Estimated by a model fitted to DFT

At the estimated r2SCAN+rVV10 level, Au (111) with a MnAs (10-10) overlayer shows a separation work of 1.5 J/m2. According to estimated r2SCAN+rVV10, NbC (100) with a Nb5N6 (10-10) overlayer has a separation work of 2.5 J/m2. According to estimated r2SCAN+rVV10, LaMg2 (100) with a TaN (11-20) [P-62m] overlayer has a separation work of 2.8 J/m2. According to estimated r2SCAN+rVV10, R-3m MoB2(10-11) on P4/mmm CuAu(001) has a separation work of 4 J/m2.